Estimates only: a machine-learned model predicted what each named method would give, and no value below is a calculation or measurement. Some random noise has been added.

Within ML-estimated HSE06, the interstitial-to-cluster binding energy for the B_i defect added to a single Mg4V defect in elemental silicon-I (remark: all defects neutral) comes to 4.27 eV.
In ML-estimated HSE06, the trap binding energy (last interstitial only, all species neutral, positive if trapped) associated with the Al_i defect added to the vacancy-centred Zn4V cluster in silicon-I is 3.05 eV.
For a system consisting of the vacancy–Ba complex (Va_{Ge}–Ba_{Ge}) in zinc-blende SiGe (F-43m, an ordered alloy), the ML-estimated HSE06 binding energy (positive if they attract) (between neutral defects) is 3.03 eV.
Entry for lanthanum on the silicon site adjacent to sulfur on the silicon site in zinc-blende SiGe (F-43m, an ordered alloy): ML-estimated HSE06 binding energy (positive if they attract) (between neutral defects) = 1.8 eV.
According to ML-estimated HSE06, the pairing energy (positive if bound) for neutral defects for a substitutional aluminum dopant next to a substitutional gold dopant in Si-I equals 0.4 eV.
The value we adopt for the ML-estimated HSE06 binding energy of the complex for neutral defects (energy released on pairing) of the Ba_{Si}–Y_{Si} center in zinc-blende Si₀.₅Ge₀.₅ (compositionally ordered alloy) is about 1.1 eV.
At the ML-estimated HSE06 level, the interstitial-to-cluster binding energy for a single scandium interstitial trapped by the dopant-decorated vacancy Te4V in silicon-I (remark: all defects neutral) is 0.4 eV.
The short answer is that the ML-estimated HSE06 Eb (> 0 is attractive) for neutral pair from neutral constituents for Mn on Si's site next to Y on Si's site in zinc-blende SiGe (F-43m, an ordered alloy) is about 1.0 eV.
For the Cr–Zn complex (Cr(Si)–Znᵢ) in silicon-I, the ML-estimated HSE06 binding energy (positive if they attract) (between neutral defects) is 3.6 eV.
Within ML-estimated HSE06, the binding energy (positive if they attract) (between neutral defects) for Ga on Si's site next to interstitial Mn in zinc-blende SiGe (F-43m, an ordered alloy) comes to about 1.4 eV.
Based on ML-estimated HSE06, the neutral-interstitial binding energy for iron at an interstitial site added to a single Mg2V defect in diamond-cubic Ge (Fd-3m) is estimated at 2.3 eV.
The predicted complex binding energy (> 0 is attractive) for neutral pair from neutral constituents for a substitutional Ag impurity paired with a substitutional Cu impurity in diamond-cubic Ge, using ML-estimated HSE06, is 0.7 eV.
This section concerns Ni on Si's site next to Zn on Si's site in zinc-blende SiGe (F-43m, an ordered alloy), whose pair binding energy for neutral defects (energy cost of separating the pair) in ML-estimated HSE06 is about 0.5 eV.
If you need the complex binding energy for neutral defects (positive if bound) for a pair made of Ti at an interstitial site and a Ru substitutional (Ti<sub>i</sub>–Ru<sub>Ge</sub>) in Ge, ML-estimated HSE06 gives about 2.2 eV.
